monoclinic TaS3(10-1)/cubic InAs(110) interface by ML-r²SCAN+rVV10 with HSE06 band edges (remark: this method failed a lab check) => electron barrier -0.11 eV
P21/m MoTe2(001) on C2/c Ta2O5(100) by ML-r²SCAN+rVV10 with HSE06 band edges (remark: this method failed a lab check) => electron barrier 0.87 eV
orthorhombic TiSi(110)/cubic InSb(110) interface by ML-r²SCAN+rVV10 with HSE06 band edges (remark: this method failed a lab check) => electron barrier -0.20 eV
Cmcm BaPd(010) on P3121 BaZnO2(10-10) by ML-r²SCAN+rVV10 with HSE06 band edges (remark: this method failed a lab check) => electron barrier 0.75 eV
cubic Mo3Si(110)/cubic PbSe(110) interface by ML-r²SCAN+rVV10 with HSE06 band edges (remark: this method failed a lab check) => electron barrier -0.20 eV
tetragonal NbAs(103)/cubic Ag2O(100) interface by ML-r²SCAN+rVV10 with HSE06 band edges (remark: this method failed a lab check) => electron barrier 0.04 eV
P63/mmc V2AlC(0001) on Cmcm Sr2Ta2O7(010) by ML-r²SCAN+rVV10 with HSE06 band edges (remark: this method failed a lab check) => electron barrier -0.05 eV
tetragonal Ta2B(001)/tetragonal Sr3Ti2O7(001) interface, fit 2 by ML-r²SCAN+rVV10 with HSE06 band edges (remark: this method failed a lab check) => electron barrier -0.11 eV
orthorhombic PtSi(100)/orthorhombic Ca3Ti2O7(100) interface by ML-r²SCAN+rVV10 with HSE06 band edges (remark: this method failed a lab check) => electron barrier 0.33 eV
hexagonal Os(10-10)/cubic Ca3SnO(110) interface by ML-r²SCAN+rVV10 with HSE06 band edges (remark: this method failed a lab check) => electron barrier 0.56 eV
Fm-3m Al(100) on Pnma GeS(100) by ML-r²SCAN+rVV10 with HSE06 band edges (remark: this method failed a lab check) => electron barrier 0.86 eV
I4/mcm CoSn2(101) on P42/mnm GeO2(100) by ML-r²SCAN+rVV10 with HSE06 band edges (remark: this method failed a lab check) => electron barrier -0.13 eV